Surrogate-model predictions

Task: estimate the ML-estimated r²SCAN+rVV10 result for a Cd(0001) coating on CdF2(111) (remark: this method failed a lab check: a work of adhesion's change between two substrates).
Answer: work of separation 0.61 J/m²